Estimates, from a fitted model

compound | ML-estimated formation enthalpy [eV/atom]
MnH4NO4 is -0.87
Sc3Ga2P5 is -1.12
YTi2 is -0.03
TaC2 is -0.33
Ni2FeGa is -0.26
Na5Sc3F14 is -3.72
NaAuS2 is -0.53
Li4Se5 is -0.90
S17Ag4 is -0.03
TeMg2 is -0.68
AlAs2 is -0.37
AsBr2Cl7 is -0.44
AsH3OF6 is -1.83
Ir3As is -0.13
Al0.62Ga0.38N is -1.31
ScH is -0.61
Al0.96Co0.04C0.9 is -0.22
FeMo is 0.02
CuPtO3 (Pnma) is -0.67
Sr(PSe3)2 is -0.66
Ge3Sb4 is 0.03
NaSbS3 is -0.59
Cd2TiO4 is -2.19
F12Nb2Zn is -3.09
Cr0.8Mo0.2N0.86 is -0.62
Sr3Fe4O9 (P-1) is -2.34
In2Zn11 is -0.03
Cd2AsAgO5 is -1.28
CsEuNb2O7 is -3.03
ErLaSe3 is -2.17
Sb5Pd3 is -0.41
Gd2MnN3 is -1.45